Machine-learning estimates, not calculations

| compound | method | remark | interfacial work of separation [J/m2] |
|---|---|---|---|
| P63/mcm Ta5N6(10-10) on P41212 SiO2(001) | estimated r²SCAN+rVV10 | this method failed a lab check: work of separation | 3.2 |
| P4/mbm YB4(100) on Pnma MoO3(100) | estimated r²SCAN+rVV10 | this method failed a lab check: work of separation | 3.7 |
| Pm-3m PdCu3(110) on Pm-3m TmTl(100) | estimated r²SCAN+rVV10 | - | 3.5 |
| I4/mmm Ba2ZnN2(101) on R-3m RbLuS2(0001) | estimated r²SCAN+rVV10 | - | 0.9 |
| Pbam Bi₂Al₄O₉(001)/Fm-3m MgSe(100) junction | estimated r²SCAN+rVV10 | - | 0.7 |
| Pm-3m SrTl(100)/F-43m AlAs(100) junction | estimated r²SCAN+rVV10 | this method failed a lab check: work of separation | 1.9 |
| I4mm Pb2ZrTiO6(110) [perovskite (100)] on Fd-3m MgAl2O4(100) | estimated r²SCAN+rVV10 | - | 2.4 |
| P2₁/m ZrS₃(001)/F-43m CuCl(110) junction | estimated r²SCAN+rVV10 | - | 0.5 |
| Pm-3m TmTl(100)/Fm-3m ThP(100) junction | estimated r²SCAN+rVV10 | - | 1.9 |
| Pm-3n Nb₃Sn(110)/P-4m2 Ga₂AsP(112) [zincblende (110)] junction | estimated r²SCAN+rVV10 | this method failed a lab check: work of separation | 3.5 |
| Pm-3m SrZrO₃(110)/Fm-3m Mg₂Sn(111) junction | estimated r²SCAN+rVV10 | - | 1 |
| P4/mmm TaRu(101)/Cmcm ZrSi₂(001) junction | estimated r²SCAN+rVV10 | - | 4 |
| I4/mmm Gd₂BiO₂(001)/P2₁3 PdGa(110) junction | estimated r²SCAN+rVV10 | - | 2.5 |
| I4/mmm Pa(101) on I-42m Cu2ZnGeS4(103) | estimated r²SCAN+rVV10 | this method failed a lab check: work of separation | 3.6 |